Machine-learned estimates follow: all values approximate what the named method would give, and none is a calculation or measurement. Some random noise has been added.

The ML-estimated HSE06 number for the binding energy (drop in energy from two distant neutral defects to one neutral pair) of a complex of one As atom in place of a host Se atom and a vacant W site at nearest-neighbour separation in 1L-WSe₂ is 1.10 eV.
In the ML-estimated r²SCAN description of Na (bcc) on Si(110) with a substitutional S atom at the interface (remark: an idealized interface), the segregation energy (final minus initial energy as the dopant leaves the semiconductor interior for the best interface site) is -2.9 eV.
ML-estimated r²SCAN predicts the relaxed film-substrate work of separation for the In(101)/ZnO(101̄0) boundary decorated with O at an areal density of 4.3 nm^-2 (remark: not checked against measurements) to be 1.3 J/m2.
In ML-estimated r²SCAN, the segregation energy per dopant atom associated with Zn on a host lattice site at the SiGe(001) face beneath a layer of ZrC (remark: an idealized interface) is about -1.4 eV.
Turning to a ruthenium–silver defect pair (Ru_{Cu}–Ag_{Cu}) in cuprite Cu2O, the ML-estimated HSE06 association energy (neutral pair from neutral constituents, isolated defects minus complex) amounts to 0.4 eV.
